V₅Zn₁₆Ni₃₅Pd₈ [P4̄m2, tetragonal] by ML-r²SCAN => energy advantage of parallel spin alignment over the best alternative arrangement 0 meV per magnetic atom